Surrogate-model predictions

surrogate r2SCAN+rVV10 gives P4/nmm Ta$_{2}$Se(001) on P6$_{3}$/mmc AuSn(10$\bar{1}$1) a work of separation of 0.7 J/m².